Approximate values: calculated results with some random noise added.

This section concerns a zirconium monovacancy in monoclinic HZO (#7, an ordered alloy) (remark: v_Zr can rearrange into a lower defect), whose (4-/2-) defect level above the top of the valence band in approximate hybrid DFT (HSE06) is 2.11 eV.
Approximate DFT (r2SCAN) predicts the dopant energy at the interface relative to that in bulk In₀.₅Ga₀.₅As for F as an interstitial at the interface of In0.5Al0.5As on In0.5Ga0.5As(001) (0.72×10¹⁴ per cm²) to be about -0.6 eV.
If approximate hybrid DFT (HSE06) is used for the hydrogen–carbon complex (Hᵢ–C(O)) in bixbyite indium oxide (#206), the resulting association energy (neutral pair from neutral constituents, isolated defects minus complex) is 0.14 eV.
Approximate PBE0 predicts the association energy ((P(Si)-Y(Zr))⁰ formed from P(Si)⁺ + Y(Zr)⁻, isolated defects minus complex) for the yttrium–phosphorus complex (Y(Zr)–P(Si)) in zircon-type ZrSiO₄ to be about 0.25 eV.
For the vacancy–vacancy complex (V(Te)–V(Te)) in zinc-blende cadmium telluride (#216), approximate hybrid DFT (HSE06) gives the association energy (neutral pair from neutral constituents, isolated defects minus complex) as about 0.58 eV.
Going by approximate hybrid DFT (HSE06), the (2-/-) defect level above the top of the valence band for Ta on W's site next to a vacancy of W in 2H-WSe2 (P63/mmc) should be about 0.80 eV.
This section concerns the vacancy–rhenium complex (V(Mo)–Re(Mo)) in 2H-molybdenum disulfide (#194) (remark: the donor level of Re_Mo is probably too deep), whose association energy (neutral pair from neutral constituents, isolated defects minus complex) in approximate hybrid DFT (HSE06) is 1.8 eV.
Applied to the Si₀.₅Ge₀.₅/Ge(001) heterojunction with an interfacial Ge or Si atom replaced by Tl (0.78×10¹⁴ per cm²) (remark: the alloy is an ordered stand-in), approximate DFT (r2SCAN) gives the segregation energy from bulk Ge as about 0.06 eV.
According to approximate r²SCAN+rVV10 with HSE06 band edges, the barrier height for holes going from WSeS to WSi₂N₄ for a WSi₂N₄/WSeS van der Waals heterostructure (remark: this method failed a lab check: barrier for holes) equals about -0.52 eV.
Result for the titanium–silicon complex (Ti(Si)–Si(N)) in β-silicon nitride, approximate hybrid DFT (HSE06) level, (0/+) defect level below the bottom of the conduction band: about 3.0 eV.
[approximate DFT (r2SCAN)] The highest transition-state energy among solute hops for Sn migration by the vacancy mechanism in Ga2O3 (C2/m, β-phase, on Ga's site, paired with a vacancy of Ga, charge -2) (remark: r2SCAN's barrier changed by -0.33 eV from the smaller supercell to the larger, so it may not be converged in the cell's size) is about 2.56 eV.
In the approximate hybrid DFT (HSE06) description of the hafnium–hafnium complex (Hf(Al)–Hf(Al)) in θ-alumina (remark: the host may rearrange around Hf_Al–Hf_Al(-1)), the association energy ((Hf(Al)-Hf(Al))⁻ formed from Hf(Al)⁻ + Hf(Al)⁰, isolated defects minus complex) is 1.20 eV.
System: the Be-for-Ga or Be-for-In substitution at the heterointerface of In₀.₂₅Ga₀.₇₅N on (0001)-oriented GaN (2.85×10¹⁴ per cm²); functional: approximate DFT (r2SCAN); dopant energy at the interface relative to that in bulk GaN: about -0.28 eV.
For reference, the approximate DFT (r2SCAN) E_seg,min for technetium in silver at 550 K is about -0.1 eV.
The work of separation W_sep for the BaTiO₃(100) [P4mm]/As₂Te₃(100) [C2/m] interface, according to approximate r²SCAN+rVV10, is 0.42 J/m².
With the approximate r²SCAN+rVV10 with HSE06 band edges functional, the barrier height for electrons going from YScO₃ to Sr₂Nb₂O₇ for YScO₃(001) [Pnma] with a Sr₂Nb₂O₇(010) [Cmc2₁] overlayer works out to -3.95 eV.
For V(Zn)-mediated Ti(Zn) diffusion in zinc-blende ZnTe (q=0), the E_m (3D) expected from approximate DFT (r2SCAN) is 1.64 eV.
The approximate r²SCAN+rVV10 number for the work of separation W_sep of the BAs(111)B [F4̄3m]/InSe(0001) [P6₃/mmc] interface is about 1.1 J/m².
